Surrogate-model predictions for possibly hypothetical materials (not first-principles results).

We ran ML-HSE on Ba₄Ca(CN₂)₄F₂ (space group P2₁/c) and found that its energy of formation is -1.35 eV/atom.
When amorphous Zr55Co36Sr9 oxynitride with 49% N is calculated with ML-r²SCAN+rVV10 (remark: a learned potential made the glass), the Young's modulus is 122 GPa.
When an In₀.₃₁₂₅Al₀.₆₈₇₅As₀.₀₆₂₅P₀.₉₃₇₅/ZnₓMg₁₋ₓSe (x = 0.625) heterostructure on a (001) GaAs substrate is calculated with ML-HSE06+SOC (remark: this method failed a lab check), the electron barrier from the first layer into the second is 0.07 eV.
When the (311̄) surface of calcium titanium oxide Ca₂Ti₃O₈ (space group C2/m) (from the bulk band edges) is calculated with ML-HSE, the ionization energy is 7.61 eV.